These calculated values have been blurred a little, so none is exact

baddeleyite-type HfO2, N on O's site next to interstitial F by approximate HSE06 (remark: N_O–F_i(+3) can rearrange into a lower defect; the host may rearrange around N_O–F_i(+3); N_O–F_i can rearrange into a lower defect; F_i can rearrange into a lower defect) → binding energy of the complex formed via N_O(+4) + F_i(-1) → N_O–F_i(+3) 2.53 eV
silicon, In_Si-Te_Si complex by approximate HSE06 → transition level above valence band (+1/0) 1.05 eV
wurtzite GaN, complex of O on the N sublattice and the H interstitial at nearest-neighbour separation by approximate HSE06 → position of the +2/0 level above the VBM 2.07 eV
α-Al2O3, Ga in place of one Al atom paired with substitutional Ga on the Al sublattice by approximate HSE06 → fixed-charge binding energy (q = +1) -0.09 eV
4H-SiC, first-neighbour pair formed by one O atom in place of a host C atom and substitutional C on the Si site by approximate HSE06 → binding energy (positive if they attract) (C_Si(0) + O_C(+2) → C_Si–O_C(+2)) 1.38 eV
Ga2O3 (C2/m), interstitial Co atoms with charge +3, β-phase by approximate HSE06 (remark: r2SCAN's barrier changed by -0.31 eV from the smaller supercell to the larger, so it may not be converged in the cell's size; At the highest saddle the closed shell isn't the lowest electronic state; If the spin changes on the way, to 4 unpaired electrons, the barrier in r2SCAN in the smaller cell could be as low as 1.05 eV; In r2SCAN, in the smaller cell, this record's own spin lies at only 0.96 eV at the highest saddle of the path with 4 unpaired electrons; If the spin changes on the way, to 2 unpaired electrons, the barrier in r2SCAN could be as low as 0.83 eV; If the spin changes on the way, to 2 unpaired electrons, the barrier in HSE06 could be as low as 0.78 eV; In r2SCAN, in the smaller cell, this record's own spin lies at only 0.80 eV at the highest saddle of the path with 2 unpaired electrons) → migration barrier (along [0 1 0]) 1.87 eV